These calculated values have been blurred a little, so none is exact

Calculations on the Sn(Hf)-La(Hf) associate in monoclinic HfO2 (space group P2_1/c) with approximate DFT-HSE06 yield a (1-/3-) charge transition level above the VBM of 4.79 eV.
With approximate DFT-HSE06, we obtain for Mg on Al's site next to a vacancy of Al in theta-Al2O3 (space group C2/m) (remark: Mg_Al–v_Al(-3) may not be converged; Mg_Al–v_Al(-4) may not be converged; Mg_Al–v_Al can rearrange into a lower defect) a (3-/4-) charge transition level above the VBM of 2.75 eV.